Machine-learning estimates, not calculations

Crystal	Space group	System	Method	Remark	Result
hafnon, HfSiO4	-	C_O-Zn_Si complex	estimated HSE06	-	binding energy (positive if they attract) (C_O(0) + Zn_Si(-2) → C_O–Zn_Si(-2)) 0.36 eV
BN	F-43m	interstitial Au diffusion, zinc-blende, charge -1	ML-estimated r2SCAN	-	kinetic barrier to long-range diffusion 2.11 eV
ZrO2	-	S_O with a neighbouring V_O in the -2 charge state, tetragonal	surrogate HSE06	-	energy barrier for diffusion (excluding formation) 3.11 eV
CaF2	Fm-3m	As atom occupying a F site next to substitutional Y on the Ca sublattice	surrogate HSE06	-	charge-conserving binding energy for As_F(+2) + Y_Ca(+1) → As_F–Y_Ca(+3) -0.64 eV
bromellite (BeO)	-	As substituting for O next to a Ga_O substitution	ML-predicted HSE06	-	E_B (neutral) 2.91 eV
HfO2	Pca21	Lu-on-Hf substitution paired with Y substituting for Hf at nearest-neighbour distance	estimated HSE06	-	neutral-state association energy 0.72 eV
antiferrodistortive SrTiO3	-	one Na atom in an interstitial position and substitutional Ca on the Ti site side by side	ML-predicted HSE06	-	binding energy (positive if they attract) (Ca_Ti(0) + Na_i(+1) → Ca_Ti–Na_i(+1)) 0.09 eV
rhombohedral LaAlO3	-	nearest-neighbor pair of a Cl_i interstitial and Nb in place of one La atom	estimated HSE06	shallow levels aren't counted	transition level above valence band (0/-1) 4.17 eV
zircon (ZrSiO4)	-	complex of Ga occupying one Si site and the V_Si defect at nearest-neighbour separation	ML-predicted HSE06	shallow levels aren't counted	0/-1 thermodynamic level (from VBM) 1.28 eV
zinc-blende GaAs	-	Nb-on-Ga substitution with substitutional Cl on the As site as its nearest neighbour	ML-predicted HSE06	-	binding energy with pair and constituents neutral 0.77 eV
zinc-blende AlAs	-	mobile interstitial Ni in charge state +2	ML-predicted HSE06	-	migration barrier 0.71 eV
α-Al2O3	-	Ge_Al-Sn_Al pair	ML-HSE06	-	equilibrium binding energy at the conduction band's bottom -0.19 eV
hexagonal La2O3	-	C on O's site next to Hf on La's site	ML-predicted HSE06	shallow levels aren't counted	+1/0 level, VBM-referenced 3.19 eV
2H-WSe2	P63/mmc	Li_W-Re_W pair	ML-predicted HSE06	-	energy lowering upon pairing, Li_W(-3) + Re_W(+1) → Li_W–Re_W(-2) 1.39 eV
Ga2O3	C2/m	interstitial Co diffusion, β-phase, charge +2	ML-predicted HSE06	-	hopping barrier for long-range diffusion 0.38 eV
alpha-quartz SiO2	-	Al on Si's site next to N on O's site	ML-HSE06	-	stabilization energy of the pair in Al_Si(0) + N_O(0) → Al_Si–N_O(0) 1.55 eV